Li6ZnO4 [P63mc]
functional: ML-r2SCAN, quasi-harmonic to first order
mean linear thermal expansion coefficient at 300 K from r2SCAN: 17.5 10⁻⁶/K

Ba1 N12 V3 Y1 [P2₁/m, #11]
functional: ML-r2SCAN, quasi-harmonic to first order
mean linear thermal expansion coefficient at 300 K from r2SCAN: 13.2 10⁻⁶/K

VN [P-6m2]
functional: ML-DFT (r2SCAN)
mean linear CTE at 300 K: 4.7 10⁻⁶/K

Cu2 Nb1 V6 W3 [Fm3̄m, #225]
functional: ML-r2SCAN, quasi-harmonic to first order
mean linear thermal expansion coefficient at 300 K from r2SCAN: 7.0 10⁻⁶/K

orthorhombic Pb₂Sb₂O₇ [Ima2, #46]
functional: ML-r2SCAN, quasi-harmonic to first order
mean linear thermal expansion coefficient at 300 K from r2SCAN: 5.0 10⁻⁶/K

Hg3 P2 [Ia3̄, #206]
functional: ML-DFT (r2SCAN)
mean linear CTE at 300 K: 13.8 10⁻⁶/K

Lu5 Zn4 [P6₃/mcm, #193]
functional: ML-r2SCAN, quasi-harmonic to first order
mean linear thermal expansion coefficient at 300 K from r2SCAN: 13.6 10⁻⁶/K

Cs6Ca3NbCd3AuF24 [P-1]
functional: ML-r2SCAN, quasi-harmonic to first order
mean linear thermal expansion coefficient at 300 K from r2SCAN: 22.5 10⁻⁶/K

Co3 Ti2 Zn9 [C2/c, #15]
functional: ML-r2SCAN, quasi-harmonic to first order
mean linear thermal expansion coefficient at 300 K from r2SCAN: 15.1 10⁻⁶/K

Bi5 S5 Sb1 [I4₁/amd, #141]
functional: ML-r2SCAN, quasi-harmonic to first order
mean linear thermal expansion coefficient at 300 K from r2SCAN: 17.7 10⁻⁶/K

Ca4Ta2O9 [P-3c1]
functional: ML-DFT (r2SCAN)
mean linear CTE at 300 K: 8.1 10⁻⁶/K

C1 Mo1 N2 Ti2 [P1, #1]
functional: ML-r2SCAN, quasi-harmonic to first order
mean linear thermal expansion coefficient at 300 K from r2SCAN: 6.2 10⁻⁶/K